MgSiV2O8 (space group P-3m1)
functional: ML-r²SCAN shifted to the HSE06 gap
ordinary refractive index at 589 nm: 2.0

Pt2MgBa3O8 (space group P-3m1)
functional: ML-r²SCAN+U shifted to the HSE06 gap
ordinary refractive index at 589 nm: 2.2

AcHI2 (space group R3m)
functional: ML-r²SCAN+rVV10 shifted to the HSE06 gap
ordinary refractive index at 589 nm: 2.2

In2Sr4Te2Se5 (space group P4/mbm)
functional: ML-r²SCAN+rVV10 shifted to the HSE06 gap
ordinary refractive index at 589 nm: 2.7

IrCs2Br5F (space group I4mm)
functional: ML-r²SCAN+rVV10 shifted to the HSE06 gap
ordinary refractive index at 589 nm: 1.9

CaCrAs2O8 (space group P-3)
functional: ML-r²SCAN+U shifted to the HSE06 gap
ordinary refractive index at 589 nm: 2.2

Al2Li2SrK4H14 (space group P-3m1)
functional: ML-r²SCAN shifted to the HSE06 gap
ordinary refractive index at 589 nm: 1.8

Cs2CuMgCl6 (space group I4/m)
functional: ML-r²SCAN+U shifted to the HSE06 gap
ordinary refractive index at 589 nm: 1.9

NpCs2Br6 (space group P-31m)
functional: ML-r²SCAN+rVV10 shifted to the HSE06 gap
ordinary refractive index at 589 nm: 1.8

CuK5O2Te (space group P4/mmm)
functional: ML-r²SCAN shifted to the HSE06 gap
ordinary refractive index at 589 nm: 1.8

TaRuInO6 (space group P4_2nm)
functional: ML-r²SCAN shifted to the HSE06 gap
ordinary refractive index at 589 nm: 2.5

RaCo2(PO4)2 (space group R-3)
functional: ML-r²SCAN+U shifted to the HSE06 gap
ordinary refractive index at 589 nm: 1.8

potassium hexafluorobromate (space group R-3)
functional: ML-r²SCAN shifted to the HSE06 gap
ordinary refractive index at 589 nm: 1.8

cobalt(II) telluride (space group P6_3mc)
functional: ML-r²SCAN+U shifted to the HSE06 gap
ordinary refractive index at 589 nm: 4.0

Mn2AgBaO6 (space group R3)
functional: ML-r²SCAN+U shifted to the HSE06 gap
ordinary refractive index at 589 nm: 3.1

HfZnLa2O6 (space group R-3)
functional: ML-r²SCAN shifted to the HSE06 gap
ordinary refractive index at 589 nm: 2.1

Zr4AgBi2SbPt4 (space group I-42d)
functional: ML-r²SCAN shifted to the HSE06 gap
ordinary refractive index at 589 nm: 5.8

Li3NaOs2S8 (space group P-3m1)
functional: ML-r²SCAN shifted to the HSE06 gap
ordinary refractive index at 589 nm: 2.9

LaCuCr2O8 (space group I-4m2)
functional: ML-r²SCAN+U shifted to the HSE06 gap
ordinary refractive index at 589 nm: 2.9

GdSr2SbO6 (space group I4/m)
functional: ML-r²SCAN shifted to the HSE06 gap
ordinary refractive index at 589 nm: 1.9

Na6Cs3PH6S10 (space group R3c)
functional: ML-r²SCAN shifted to the HSE06 gap
ordinary refractive index at 589 nm: 1.9

EuAl2Se7B2 (space group R32)
functional: ML-r²SCAN shifted to the HSE06 gap
ordinary refractive index at 589 nm: 2.3

C9H8As4 (space group P4_2/n)
functional: ML-r²SCAN+rVV10 shifted to the HSE06 gap
ordinary refractive index at 589 nm: 2.1

NpBaCsS4 (space group I4mm)
functional: ML-r²SCAN+rVV10 shifted to the HSE06 gap
ordinary refractive index at 589 nm: 2.7